Properties predicted by machine learning (not simulated directly):

Calculations on Er₂TlCu₆Te₃S₃ in R3̄m with ML-r2SCAN (remark: 4f moments left out) yield a magnetization M of 0.000 μ_B/atom. Calculations on La₂ZnRh₄As₃ in I4̄m2 with ML-r2SCAN yield an unscreened Drude ħω_p of 3.02 eV. Calculations on Nd₄InTe₂S in P3̄m1 with ML-r²SCAN+rVV10 yield a max. plasma freq. of 2.92 eV. With ML-r2SCAN, we obtain for Rb₂CaRh₃O₁₂ in C2/m an electronic DOS g(EF) of 0.332 per eV per atom. Calculations on orthorhombic Te₂SO₇(110) contacted by face-centered cubic Pd(111) with ML-r²SCAN+rVV10 with HSE06 band edges (remark: this method failed a lab check) yield a p-type Schottky barrier height of 2.32 eV. Calculations on K₂MgCl₄F₆ in Immm with ML-r²SCAN shifted to the HSE06 gap yield an index of refraction along c at a wavelength of 589 nm of 1.80. With ML-r2SCAN, we obtain for Ti₂BN in Cmcm a longitudinal acoustic velocity of 9.64 km s⁻¹. Calculations on NiTiGe₃O₉ in P6̄c2 (at a temperature of 300 K) with ML-r2SCAN yield a median free path ℓ of the phonons that carry heat of 47 nm. With ML-r²SCAN + spin-orbit coupling, we obtain for Zn₂Br₃Cl in Pmm2 a bandgap (r2SCAN, SOC included) of 3.28 eV. Calculations on Mn9RuSn2 in P-3m1 with ML-r2SCAN yield a position of the reflectivity dip of 471 nm. With ML-r2SCAN, we obtain for Ti3MnSnPt7 in P63/mmc an average phonon frequency ⟨ω⟩ of 140 cm^-1. With ML-r2SCAN, we obtain for Cu₃NbTe₂S₂ in Cmm2 a frequency of the highest phonon mode of 420 cm^-1.